Machine-learning estimates, not calculations

When B2 NdHg(110) on top of α-Ti2Se(110) is calculated with surrogate r2SCAN+rVV10, the work of separation per unit area is 2.34 J/m². We ran surrogate r2SCAN+rVV10 on Pm-3n Nb3Te(100) on P63/mmc Ti3SiC2(0001) and found that its work of separation per unit area is 4.21 J/m². We ran surrogate r2SCAN+rVV10 on face-centered cubic Au(110) on top of cubic Rb2TeCl6(111) (remark: this method failed a lab check: work of separation) and found that its work of separation per unit area is 0.41 J/m². We ran surrogate r2SCAN+rVV10 on face-centered cubic Pd(111) on top of cubic Cs2SnCl6(110) (remark: this method failed a lab check: work of separation) and found that its work of separation per unit area is 0.45 J/m². We ran surrogate r2SCAN+rVV10 on cubic ZrRu(110) on top of tetragonal MgF2(110) (remark: this method failed a lab check: work of separation) and found that its work of separation per unit area is 1.04 J/m². We ran surrogate r2SCAN+rVV10 on the Pb(001)/olivine-structured BeAl2O4(101) interface (remark: this method failed a lab check: a work of adhesion's change between two substrates) and found that its interface separation energy is 0.53 J/m². When face-centered cubic Pd(110) on top of cubic Ag2MoO4(110) is calculated with surrogate r2SCAN+rVV10 (remark: this method failed a lab check: work of separation), the work of separation per unit area is 1.95 J/m². We ran surrogate r2SCAN+rVV10 on orthorhombic Hf3AlN(010) on top of orthorhombic ScGe(111) and found that its work of separation per unit area is 3.02 J/m². When Fm-3m Co2FeSi(110) on Fd-3m MgAl2O4(110) is calculated with surrogate r2SCAN+rVV10 (remark: this method failed a lab check: work of separation), the work of separation per unit area is 1.67 J/m². We ran surrogate r2SCAN+rVV10 on CrB-type TaB(001) on top of CrB-type NiB(010) and found that its work of separation per unit area is 4.08 J/m². When hexagonal Nb4AlC3(0001) on top of cementite-type Cr3C(001) is calculated with surrogate r2SCAN+rVV10, the work of separation per unit area is 5.39 J/m². When trigonal SrMg2As2(10-11) on top of rhombohedral InGaZnO4(11-20) is calculated with surrogate r2SCAN+rVV10, the work of separation per unit area is 1.23 J/m².